Estimates, from a fitted model

ML-estimated band gap [electronvolts]:
KEr₉Be₄Se₁₈ is 2.08
TiErBiMo2O11 is 2.62
LuBr₃ is 5.25
Na₂RbAs is 0.78
Lu₀.₉Tm₀.₁VO₄ (I4₁/amd) is 3.75
CoLiSe₂ is 0.62
CuGa₀.₈₅Mg₀.₁₅Se₂ is 1.71
K₀.₀₈Na₁.₉₂MnS₂O₈ is 5.89